Within ML-r²SCAN, Ca2MgIn3 [Cm] (remark: probably metallic, and in good metals electrons carry most of the heat) is found to have a minimum lattice thermal conductivity of 0.542 W/m-K.

Within ML-r²SCAN, SrCa7Zr24Fe16 [P-3] (remark: probably metallic, and in good metals electrons carry most of the heat) is found to have a minimum lattice thermal conductivity of 0.619 W/m-K.

Within ML-r²SCAN, TiAuAl4Ge2 [R3m] (remark: probably metallic, and in good metals electrons carry most of the heat) is found to have a minimum lattice thermal conductivity of 0.91 W/m-K.

GdAuSi [P4/nmm] was studied in ML-r²SCAN (remark: probably metallic, and in good metals electrons carry most of the heat), where its minimum lattice thermal conductivity equals 0.626 W/m-K.

Within ML-r²SCAN, CaYF5 [C2/c] is found to have a minimum lattice thermal conductivity of 1.19 W/m-K.

Within ML-r²SCAN, Hf21GaFe6Co8Ni14Au21 [P-62m] (remark: probably metallic, and in good metals electrons carry most of the heat) is found to have a minimum lattice thermal conductivity of 0.757 W/m-K.

NbPd8 [I4/mmm] was studied in ML-r²SCAN (remark: probably metallic, and in good metals electrons carry most of the heat), where its minimum lattice thermal conductivity equals 0.88 W/m-K.

Within ML-r²SCAN, SiGa3 [P42/mnm] is found to have a minimum lattice thermal conductivity of 0.800 W/m-K.

Within ML-r²SCAN, Ca3Ni4Cu4 [I-43m] (remark: probably metallic, and in good metals electrons carry most of the heat) is found to have a minimum lattice thermal conductivity of 0.91 W/m-K.

TiGa2SnO6 [R3] was studied in ML-r2SCAN+U, where its minimum lattice thermal conductivity equals 1.10 W/m-K.

Within ML-r²SCAN, Tb5AuAg3 [P63/mcm] (remark: probably metallic, and in good metals electrons carry most of the heat) is found to have a minimum lattice thermal conductivity of 0.378 W/m-K.

Within ML-r²SCAN, MnAl2Ge [Ama2] (remark: probably metallic, and in good metals electrons carry most of the heat) is found to have a minimum lattice thermal conductivity of 1.21 W/m-K.

Cu2Hg25 [C2221] was studied in ML-r²SCAN (remark: probably metallic, and in good metals electrons carry most of the heat), where its minimum lattice thermal conductivity equals 0.243 W/m-K.

Ca2Y4Mg3AlIn2 [P-3m1] was studied in ML-r²SCAN (remark: probably metallic, and in good metals electrons carry most of the heat), where its minimum lattice thermal conductivity equals 0.630 W/m-K.

ZnPdIn4 [P4/mmm] was studied in ML-r²SCAN (remark: probably metallic, and in good metals electrons carry most of the heat), where its minimum lattice thermal conductivity equals 0.511 W/m-K.

AgGaSnS4 [Imma] was studied in ML-r²SCAN, where its minimum lattice thermal conductivity equals 0.700 W/m-K.

Within ML-r²SCAN, Mg2P25 [P-4n2] is found to have a minimum lattice thermal conductivity of 0.775 W/m-K.

Within ML-r²SCAN, Po3AgO6 [R-3] (remark: probably metallic, and in good metals electrons carry most of the heat) is found to have a minimum lattice thermal conductivity of 0.607 W/m-K.

Within ML-r²SCAN, BaAgBiSe2S [Cmcm] is found to have a minimum lattice thermal conductivity of 0.453 W/m-K.

Within ML-r²SCAN, TiAsZn [Cmcm] (remark: probably metallic, and in good metals electrons carry most of the heat) is found to have a minimum lattice thermal conductivity of 1.00 W/m-K.

Within ML-r²SCAN, NPtB [Cmcm] (remark: probably metallic, and in good metals electrons carry most of the heat) is found to have a minimum lattice thermal conductivity of 1.10 W/m-K.

Rb4MnBr6 [P4/mnc] was studied in ML-r2SCAN+rVV10, where its minimum lattice thermal conductivity equals 0.309 W/m-K.

Within ML-r2SCAN+rVV10, ScSbS4 [P-1] is found to have a minimum lattice thermal conductivity of 0.589 W/m-K.

Sr3Ni4Nb4 [I-43m] was studied in ML-r²SCAN (remark: probably metallic, and in good metals electrons carry most of the heat), where its minimum lattice thermal conductivity equals 0.730 W/m-K.